Sr$_7$LaSb$_8$Au$_{16}$ (Pm, #6) by ML-r2SCAN meta-GGA => estimated band gap 0.00 eV
Ba4Ti4Si12Te9Se27 (P-6c2) by ML-r2SCAN meta-GGA => mean linear thermal expansion at 300 K 12.6 ppm/K